compound & symmetry & case & functional & remark & result \\
\hline
GdB$_{6}$/CdS(000$\bar{1}$) & - & - & ML-DFT-r2SCAN & - & interface energy E$_{int}$ -0.32 J/m2 \\
monoclinic Th$_{2}$ScMoGe$_{2}$C & Cm & - & ML-DFT-r2SCAN & - & predicted energy band gap 0.00 eV \\
monoclinic PtC (platinum carbide) & P2$_{1}$/m & (001) surface & ML-r2SCAN+rVV10 & - & E$_{surf}$ 1.55 J/m2 \\
KAuP2 & C2/c & - & ML-DFT-r2SCAN & - & direction-averaged phonon thermal conductivity of the isotopically pure crystal at 300 K from the Boltzmann transport equation with r2SCAN 1.52 W/m·K \\
SiSe$_{2}$(110)/BaSiN$_{2}$(010) heterointerface & - & - & ML-r2SCAN+rVV10 with HSE06 band edges & - & valence band step from BaSiN$_{2}$ to SiSe$_{2}$ -2.14 eV \\
tetragonal PdRh$_{2}$Ge$_{5}$ & I4/mmm & - & ML-DFT-r2SCAN & - & bulk modulus K 139 GPa \\
CdY on amorphous HfO2 & - & - & ML-DFT-r2SCAN & a learned potential made the glass; this method failed a lab check & effective work function 3.31 eV \\
Mg6SeS5 & C2/m & Al on Mg's site & ML-r2SCAN with HSE06 band edges & further charges may be stable & trap level E$_{t}$ − E$_{v}$ (+/0) 3.30 eV \\
Al$_{0.83}$Zr$_{0.17}$O$_{1.585}$ glass & - & - & ML-r2SCAN+rVV10 & a learned potential made the glass & formation energy -3.31 eV atom⁻¹ \\
triclinic Ba$_{11}$Nb$_{6}$S$_{28}$(11$\bar{2}$) surface & P1 & - & ML-DFT-r2SCAN & - & ionization potential (IP) 4.60 eV \\
Si$_{0.61}$Y$_{0.25}$B$_{0.14}$O$_{1.805}$ glass & - & - & ML-r2SCAN+rVV10 & a learned potential made the glass & ρ 3.04 g/cm3 \\
Nb$_{3}$Tl in contact with SiO$_{2}$ & - & - & ML-DFT-r2SCAN & a learned potential made the glass & unrelaxed W$_{sep}$ 0.56 J/m2 \\
orthorhombic Nb$_{5}$MnHg$_{6}$ & Cmmm & - & ML-DFT-r2SCAN & - & enthalpy of formation 0.10 eV atom⁻¹ \\
orthorhombic Y$_{5}$HfZn$_{6}$(101) surface & Immm & - & ML-DFT-r2SCAN & - & E$_{surf}$ 1.37 J/m2 \\
cubic Nb$_{3}$Cr$_{3}$Sb(111) surface & Fd$\bar{3}$m & - & ML-RPBE & - & E$_{ad}$ of H using RPBE -1.01 eV \\
La3BiS2 & P-3m1 & - & ML-r2SCAN+rVV10 & - & enthalpy of formation -2.01 eV atom⁻¹ \\